Machine-learning estimates, not calculations

4H-silicon carbide (P6_3mc), vacancy-P pair (VSi–PSi) / ML-predicted HSE06 / E_b ((P_{Si}–V_{Si}) (q = -1) formed from P_{Si} (q = +1) + V_{Si} (q = -2), energy released on pairing) 1.23 eV
monoclinic ZrO2 (P21/c), Mn on Zr's site next to Sn on Zr's site / ML-predicted HSE06 / E_b ((Mn_{Zr}–Sn_{Zr}) (q = +2) formed from Mn_{Zr} (q = +2) + Sn_{Zr} (q = 0), energy released on pairing) 0.18 eV
2H-MoS2 (P63/mmc), C on S's site next to Na on Mo's site / ML-estimated HSE06 (remark: shallow levels aren't counted) / charge-state transition level (-3/-2) referenced to the VBM 1.26 eV
wurtzite aluminum nitride, Sr-Be pair (SrAl–BeAl) / estimated HSE06 (remark: shallow levels aren't counted) / charge-state transition level (-1/0) referenced to the VBM 1.28 eV
polar orthorhombic hafnia (Pca2_1), Sn-Cu pair (SnHf–CuHf) / surrogate HSE06 / E_b ((Cu_{Hf}–Sn_{Hf}) (q = -5) formed from Cu_{Hf} (q = -3) + Sn_{Hf} (q = -2), energy released on pairing) -0.35 eV
sapphire (aluminum oxide), N-Ga pair (NO–GaAl) / ML-predicted HSE06 (remark: shallow levels aren't counted) / charge-state transition level (0/+1) under the CBM 6.77 eV
wurtzite gallium nitride (P6_3mc), vacancy-Ta pair (VN–TaGa) / ML-predicted HSE06 / E_b ((Ta_{Ga}–V_{N}) (q = +3) formed from Ta_{Ga} (q = +2) + V_{N} (q = +1), energy released on pairing) -0.95 eV
HZO (HfZrO4) (Pc), Cd-Ba pair (CdZr–BaZr), alloy in an ordered configuration / ML-HSE06 / E_b (neutral pair from neutral constituents, energy released on pairing) 1.04 eV